Estimates for ideal, clean interfaces

| compound | functional | remark | work of separation [J/m²] |
|---|---|---|---|
| cubic ScPt₃(100) on a B2 SmRh(100) substrate | estimated r²SCAN+rVV10 | - | 4.2 |
| Pm-3m CuAu3(111) on I41/amd LuPO4(110) | estimated r²SCAN+rVV10 | this method failed a lab check: work of separation | 0.75 |